# Properties predicted by machine learning for possibly hypothetical materials (not calculations)

| compound | space group | functional | result |
|---|---|---|---|
| orthorhombic AlMnW8 | Pmc21 | ML-r2SCAN | atomization energy per atom 7.05 eV/atom |
| hexagonal Co6MnGe6 | P6/mmm | ML-r2SCAN | absolute value of the spin polarization at E_F 2.2 % |
| orthorhombic Zn3Ti4Hf3As2 | Pmm2 | ML-r2SCAN | solar absorptance at zero transmittance 45.6 % |
| monoclinic FeTl2LaI3Br6 | C2 | ML-r2SCAN+rVV10 | estimated min. direct gap 1.65 eV |
| orthorhombic AuYLa2Te5 | Cmc21 | ML-r2SCAN + spin-orbit coupling | spin-orbit-induced spin splitting in the valence band 32.89 meV |
| orthorhombic Cu3VP2 | Pmc21 | ML-r2SCAN+rVV10 | ω_p,max 1.80 eV |
| tetragonal VInSiO6 | I-42d | ML-r2SCAN | atomization energy per atom 5.62 eV/atom |
| monoclinic Al5Ge | C2/m | ML-r2SCAN | Young's modulus (Y) 80 GPa |
| hexagonal AuAgSr | P-6m2 | ML-r2SCAN | ε_2^inter(1 eV) 9.7 |
| tetragonal RhBi4GaMgS4 | P4/mmm | ML-r2SCAN+rVV10 | width of the hyperbolic region 0.067 eV |
| cubic TaN(100) covered by orthorhombic AuSn4(001) | - | ML-r2SCAN+rVV10 | shortest film–substrate distance 2.67 angstrom |
| orthorhombic In7Sr12BN16 | Pnna | ML-r2SCAN | electron–LO-phonon coupling constant α_e 1.03 |